# Surrogate-model predictions for known or invented materials

When the N_O defect in Ga3O14SbSi2Sr3 (space group P321, No. 150) is calculated with ML-r2SCAN with HSE06 band edges (remark: further charges may be stable), the transition level below conduction band (0/-1) is 2.8 eV.

We ran ML-r2SCAN with HSE06 band edges on the Mn_Nb defect in yttrium orthoniobate (space group C2/c, No. 15) (remark: further charges may be stable) and found that its transition level below conduction band (0/-1) is 3.3 eV.

When the Cr_In defect in Al2InNa3Se6 (space group C2/m, No. 12) is calculated with ML-r2SCAN+rVV10 with HSE06 band edges (remark: further charges may be stable), the transition level below conduction band (0/-1) is 0.8 eV.

When the In_Ge defect in GeO6Zr2 (space group P2_1/c, No. 14) is calculated with ML-HSE (remark: further charges may be stable), the transition level below conduction band (0/-1) is 4.7 eV.

We ran ML-HSE on the Li_Zn defect in BeTe2Zn (space group Pmn2_1, No. 31) (remark: further charges may be stable) and found that its transition level below conduction band (0/-1) is 2.5 eV.

When the V_Cu defect in Cu2HgMgSe4 (space group I-4, No. 82) is calculated with ML-r2SCAN with HSE06 band edges (remark: further charges may be stable), the transition level below conduction band (0/-1) is 0.9 eV.

When the Li_Sb defect in BiS2SbSe (space group Pnma, No. 62) is calculated with ML-HSE (remark: further charges may be stable), the transition level below conduction band (0/-1) is 1.2 eV.

We ran ML-HSE on the N_S defect in Ca2MgS3 (space group Cmc2_1, No. 36) (remark: further charges may be stable) and found that its transition level below conduction band (0/-1) is 2.7 eV.

We ran ML-r2SCAN with HSE06 band edges on C on O's site in SrSc2(SeO3)4 (space group P-1) (remark: further charges may be stable) and found that its transition level below conduction band (0/-1) is 2.5 eV.

We ran ML-r2SCAN+rVV10 with HSE06 band edges on the P_S defect in niobium trisulphide (space group P2_1/c, No. 14) (remark: further charges may be stable) and found that its transition level below conduction band (0/-1) is 0.2 eV.

When the Cd_Se defect in Cd3Co2Se5 (space group I-4m2, No. 119) is calculated with ML-DD-RSH-CAM (remark: further charges may be stable), the transition level below conduction band (0/-1) is 0.3 eV.

When N on O's site in BaSc2Si3O10 (space group P21/m) is calculated with ML-DD-RSH-CAM (remark: further charges may be stable), the transition level below conduction band (0/-1) is 4.9 eV.

We ran ML-r2SCAN with HSE06 band edges on the Si_As defect in boron monoarsenide (space group F-43m, No. 216) (remark: further charges may be stable) and found that its transition level below conduction band (0/-1) is 1.8 eV.

We ran ML-r2SCAN with HSE06 band edges on the Si_P defect in zinc diphosphide (space group P2_1/c, No. 14) (remark: further charges may be stable) and found that its transition level below conduction band (0/-1) is 0.7 eV.

When the As_Se defect in GeIrSe (space group P2_1, No. 4) is calculated with ML-HSE (remark: further charges may be stable), the transition level below conduction band (0/-1) is 1.4 eV.

We ran ML-DD-RSH-CAM on Si on Ca's site in CaSiN2 (space group Pna21) (remark: further charges may be stable) and found that its transition level below conduction band (0/-1) is 1.3 eV.